Machine-learning estimates, not calculations

formula  functional  remark  result
Pm-3m RuAl(110) on I4/mmm Ba2ZrO4(001)  estimated r2SCAN+rVV10  this method failed a lab check: work of separation  interface separation energy 1.1 J/m2
tetragonal HfH2 (112)/tetragonal Fe2B (101)  estimated r2SCAN+rVV10  -  interface separation energy 3.4 J/m2
orthorhombic TiGe2 (111)/tetragonal Ni2B (101)  estimated r2SCAN+rVV10  -  interface separation energy 3.4 J/m2
Cmcm TiSi2(010) on Fm-3m Co2MnGa(100)  estimated r2SCAN+rVV10  -  interface separation energy 4.5 J/m2
interface between V (110) and rutile-structured IrO2 (110)  estimated r2SCAN+rVV10  this method has passed no lab check, and failed one on pairs that react  work of interfacial separation per unit area 5.6 J/m2
Cmcm Fe3Al2Si4(010) on Im-3m Fe(111)  estimated r2SCAN+rVV10  -  interface separation energy 4.4 J/m2
orthorhombic Cs2P3 (001)/rhombohedral GaF3 (01-12)  estimated r2SCAN+rVV10  -  interface separation energy 0.6 J/m2
cubic TiRu (111)/orthorhombic BiF3 (100)  estimated r2SCAN+rVV10  this method failed a lab check: work of separation  interface separation energy 2.3 J/m2
cubic ThTe (110)/orthorhombic NiB (111)  estimated r2SCAN+rVV10  -  interface separation energy 2.5 J/m2
tetragonal CuPN2 (101)/tetragonal BiOI (001)  estimated r2SCAN+rVV10  -  interface separation energy 0.4 J/m2
cubic NdS (100)/rhombohedral InBO3 (10-14)  estimated r2SCAN+rVV10  this method failed a lab check: work of separation  interface separation energy 1.6 J/m2
cubic YbPd (110)/tetragonal V3S (100)  estimated r2SCAN+rVV10  -  interface separation energy 2.2 J/m2